Q: What does ML-r2SCAN+rVV10 give for SrLaAgTe3 (Pnma)?
A: The hole mass is 0.74 m_e.

Task: estimate the ML-DFT-r2SCAN result for Ba3MnTa2O9 (P-3m1).
Answer: hole mass 3.4 m_e

Task: estimate the ML-DFT-r2SCAN result for YCl3F12 (R-3c).
Answer: hole mass 19.3 m_e

Q: What does ML-r2SCAN+rVV10 give for Cs2Sc2HfTe6 (C2/m)?
A: The hole mass is 0.37 m_e.

Task: estimate the ML-r2SCAN+rVV10 result for NbI2Br2 (Immm).
Answer: hole mass 6.2 m_e

Task: estimate the ML-DFT-r2SCAN result for La2CdB10O19 (C2).
Answer: hole mass 10.3 m_e

Task: estimate the ML-DFT-r2SCAN result for MgZnSi2N4 (P-3m1).
Answer: hole mass 1.47 m_e

Q: What does ML-DFT-r2SCAN give for KBrO3 (P2_1/m)?
A: The hole mass is 3.7 m_e.